Estimates from a network trained on simulations for materials that may not exist (not simulated directly):

With ML-hybrid DFT (HSE06), we obtain for Sr2CaNb3V3O18 [C2] a predicted electronic band gap of 4.2 eV. Calculations on cubic scandium aluminum arsenide (Sc3AlAs4) [P-43m, no. 215] with ML-DD-r2SCANH with spin-orbit coupling yield a predicted electronic band gap of 1.9 eV. With ML-hybrid DFT (HSE06), we obtain for triclinic francium manganese hydride (Fr3Mn2H9) [P1, no. 1] a predicted electronic band gap of 2.6 eV. Calculations on triclinic (H3O)4PtHfCl12 [P-1, no. 2] with ML-hybrid DFT (HSE06) yield a predicted electronic band gap of 3.3 eV. With ML-hybrid DFT (HSE06), we obtain for Li3CaCrGa3N6 [P-1] a predicted electronic band gap of 2.2 eV. With ML-GW (G₀W₀@r2SCAN), we obtain for orthorhombic MgCo2GeP4 [Pmn21, no. 31] a predicted electronic band gap of 0.6 eV. With ML-hybrid DFT (HSE06), we obtain for Ba3CeO6 [R-3] a predicted electronic band gap of 1.3 eV. Calculations on orthorhombic HfMgSc2Ga2S8 [Pnma, no. 62] with ML-hybrid DFT (HSE06) yield a predicted electronic band gap of 0.8 eV. With ML-hybrid DFT (HSE06), we obtain for trigonal KYGeCl6 [P-31c, no. 163] a predicted electronic band gap of 5.1 eV. With ML-hybrid DFT (HSE06), we obtain for triclinic cesium sodium titanium sulfide (CsNaTiS3) [P-1, no. 2] a predicted electronic band gap of 2.6 eV. Calculations on orthorhombic KCaBrF4 [Imma, no. 74] with ML-HSEsol yield a predicted electronic band gap of 4.2 eV. With an ML model of an optimally tuned hybrid with spin-orbit coupling, we obtain for tetragonal manganese bismuth niobium oxide (MnBi2Nb2O9) [I4/mmm, no. 139] a predicted electronic band gap of 2.4 eV. With ML-HSE06+D3, we obtain for orthorhombic Ag4Ge2Te2RuSe6 [Cmc21, no. 36] a predicted electronic band gap of 0.9 eV. With ML-hybrid DFT (HSE06), we obtain for monoclinic ordered BaYCuTe2.25S0.75 [C2/m, no. 12] a predicted electronic band gap of 1.1 eV. With ML-hybrid DFT (HSE06), we obtain for orthorhombic Li4Ca2MgGe2N6 [Cmcm, no. 63] a predicted electronic band gap of 3.8 eV. With ML-hybrid DFT (HSE06), we obtain for orthorhombic CdBiO2I [Cmc21, no. 36] a predicted electronic band gap of 3.1 eV. Calculations on monoclinic CsCuSiS3 [C2/m, no. 12] with ML-hybrid DFT (HSE06) yield a predicted electronic band gap of 3.2 eV. Calculations on orthorhombic lithium barium lanthanum sulfide (LiBaLaS3) [Pnma, no. 62] with ML-hybrid DFT (HSE06) yield a predicted electronic band gap of 2.8 eV. With ML-HSEsol, we obtain for orthorhombic Sc24GeTe12Si23 [Pmm2, no. 25] a predicted electronic band gap of 0.0 eV. Calculations on trigonal Ca3Zn2As2Te2 [P-3m1, no. 164] with ML-hybrid DFT (HSE06) yield a predicted electronic band gap of 1.4 eV. With ML-hybrid DFT (HSE06), we obtain for rhombohedral Cu4Ge3Ti3O16 [R32, no. 155] a predicted electronic band gap of 4.0 eV. With ML-hybrid DFT (HSE06), we obtain for Sr3Ti3In2Ag6Hg2Br26 [P2/m] a predicted electronic band gap of 1.6 eV. Calculations on triclinic francium lead oxide (Fr2PbO2) [P-1, no. 2] with ML-hybrid DFT (HSE06) yield a predicted electronic band gap of 2.6 eV. Calculations on tetragonal SrGeF4 [P4/mmm, no. 123] with ML-hybrid DFT (HSE06) yield a predicted electronic band gap of 4.9 eV. With ML-hybrid DFT (HSE06), we obtain for orthorhombic ScOF [Pca21, no. 29] a predicted electronic band gap of 6.4 eV. With ML-hybrid DFT (HSE06), we obtain for trigonal Ta2TlFeMo2S8 [P-3m1, no. 164] a predicted electronic band gap of 0.2 eV. With ML-HSEsol, we obtain for tetragonal Rb2Ca4TeCl8 [I4/m, no. 87] a predicted electronic band gap of 4.4 eV. Calculations on hexagonal calcium bismuth vanadium oxide (CaBi2V2O9) [P63/m, no. 176] with ML-hybrid DFT (HSE06) yield a predicted electronic band gap of 4.1 eV. Calculations on rhombohedral CdAlSbSe [R3m, no. 160] with ML-hybrid DFT (HSE06) yield a predicted electronic band gap of 1.3 eV. With ML-hybrid DFT (HSE06), we obtain for orthorhombic Mo2O5Cl2 [Cmc21, no. 36] a predicted electronic band gap of 3.1 eV. With ML-GW (G₀W₀@r2SCAN), we obtain for monoclinic Na3Si3As5 [Cm, no. 8] a predicted electronic band gap of 2.0 eV. With ML-hybrid DFT (HSE06), we obtain for orthorhombic sodium platinum aluminum oxide (NaPtAlO4) [Imma, no. 74] a predicted electronic band gap of 3.5 eV.